Q: What does ML-r²SCAN+rVV10 give for SbIn3S6 in P21/m?
A: The valence band DOS mass is 3.53 m0.

Task: estimate the ML-r2SCAN meta-GGA result for CeIn2 in Fd-3m.
Answer: reflectance at 650 nm 57.3 %

Task: estimate the ML-r2SCAN meta-GGA result for Ir3ZrY2 in Cmmm.
Answer: 400–700 nm absorption cross section per volume of a sphere in water in the small-particle limit 18.6 μm²/μm³

Task: estimate the ML-r2SCAN meta-GGA result for Pt7FeN16 in R-3.
Answer: universal anisotropy index A^U 0.45

Task: estimate the ML-r2SCAN meta-GGA result for SrRaF4 in Cmc21.
Answer: predicted minimum vertical gap between the valence and conduction bands 6.94 eV

Task: estimate the ML-r²SCAN+rVV10 result for Ga4AsSe3 in I4/mmm.
Answer: E_coh (SOC) 3.24 eV/atom

Q: What does ML-r2SCAN meta-GGA give for ZrNiCuZn in F-43m?
A: The V/N is 14.4 Å³ per atom.

Q: What does ML-r2SCAN meta-GGA give for BiSc2P in P63/mmc?
A: The mean sound velocity vm is 3.06 km/s.